Machine-learning estimates, not calculations

## cubic CdS(110)/Bi2O2Te(103) junction
surrogate r2SCAN+rVV10 results
work of separation W_sep: 0.6 J m-2